Machine-learning estimates for known or invented materials (not first-principles results):

ML-r2SCAN meta-GGA run on VAg10F5 (space group Pm) finished: magnetisation μ_0M = 0.007 T
ML-r2SCAN+rVV10 run on barium calcium yttrium telluride Ba3CaY3Te8 (space group R-3m) finished: CIELAB lightness = 54.9